At the ML-r2SCAN on a learned potential's paths level, Cr migration by the vacancy mechanism in NaCr7Te6 (space group P3) (path: the easiest) shows an E_mig of 1.04 eV.
At the ML-r2SCAN+rVV10 level, the Cu (111)–SrMoO₄ (112) (scheelite type) interface (remark: this method failed a lab check) shows an ideal work of separation of 0.70 J/m^2.
At the ML-r2SCAN+rVV10 with HSE06 band edges level, zinc-blende ZnTe (110) grown on cubic Ge (111) shows a valence band offset ΔE_v (positive if lower in Ge) of -0.96 eV.
According to ML-HSE06 with spin–orbit coupling, an AlInSb (Al content 12.5%)/AlGaAs (Al content 62.5%) heterostructure, (001) orientation, at the in-plane lattice constant of GaAs (remark: this method failed a lab check) has a valence band offset ΔE_v (positive if lower in Al₀.₆₂₅Ga₀.₃₇₅As) of 1.70 eV.
At the ML-DFT-r2SCAN level, the (112̄0) facet of rhombohedral Mo₂NbC₂ (space group R3̄m, No. 166) shows a surface formation energy of 2.43 J/m^2.
According to an ML model of a dielectric-dependent hybrid with spin–orbit coupling, a β-Al₀.₇₅In₀.₅Ga₀.₇₅O₃/β-AlIn₀.₂₅Ga₀.₇₅O₃ heterostructure, (010) orientation, at the in-plane lattice constant of β-Al₀.₅In₀.₂₅Ga₁.₂₅O₃ (remark: this method failed a lab check) has a conduction band offset ΔE_c (positive if lower in β-Al₀.₇₅In₀.₅Ga₀.₇₅O₃) of 0.64 eV.
At the ML-r2SCAN+rVV10 level, amorphous GeO₂–TiO₂–Ta₂O₅ (49 mol% GeO₂, 46.9 mol% TiO₂, 4.2 mol% Ta₂O₅) (remark: a learned potential made the glass) shows a mass density of 4.18 g/cm^3.
According to ML-r2SCAN+rVV10 with HSE06 band edges, a film of orthorhombic YGe (001) on rhombohedral LaCuO₂ (011̄2) (remark: this method failed a lab check) has a Schottky barrier height for electrons of 0.96 eV.
According to ML-r2SCAN+U and HSE06, ZnGaO3 (space group P-1) has an ε_∞ of 3.69.
According to ML-r2SCAN with HSE06 band edges, the BeCo/AlGaAs₂ (110) contact (remark: this method failed a lab check) has a Schottky barrier height for electrons of 0.74 eV.
At the ML-DFT-r2SCAN level, tetragonal Tc₅Sr₄O₁₅ (space group P4/m, No. 83) shows a shear modulus of 95 GPa.
At the ML-DFT-r2SCAN level, the (112) surface of Ga2Cu (space group Fddd) shows an E_vac − E_F of 4.38 eV.